We used a machine-learned model to estimate what the named method would give for every value below; these are not calculations or measurements. Some random noise has been added.

The ML-estimated r2SCAN+rVV10 result for the relaxed work of separation of Cu(111) deposited over H at an areal density of 6.2 nm^-2 on anti-rutile-type Ti2N(111) (remark: this method has passed no lab check, and failed one on pairs that react) is 1.8 J/m².
With exchange and correlation described by ML-estimated r2SCAN+rVV10, the relaxed work of separation (impurity left on the energetically preferred surface) for Ru(0001) in contact with B-ended ScB2(11-21) (aluminium diboride structure) across an interface containing Mg at 0.75 monolayer coverage (remark: this method has passed no lab check, and failed one on pairs that react) is about 2.8 J/m2.
Using ML-estimated r2SCAN, we find that the film-substrate work of separation (including relaxation, with the impurity remaining on the surface where it is more stable) for Zr-ended Zr2SnC(0001) (211 MAX structure) coated with Pb(111), with Cl at an areal density of 4.4 nm^-2 at the boundary (remark: not checked against measurements) is 0.8 J/m2.
The ML-estimated r2SCAN number for the work of separation (relaxed, with the impurity staying on whichever surface gives the lower energy) of the Pt(001)/wolframite-type InTaO4(010) interface with 3/4 ML of Zr (remark: not checked against measurements) is about 2.8 J/m2.
Entry for Ru(0001) in contact with LiTaO3(10-10) (lithium niobate structure) across an interface containing a sheet density of 2.1e14 H atoms per cm² (remark: not checked against measurements): ML-estimated r2SCAN relaxed separation energy per unit area = 0.6 J/m2.
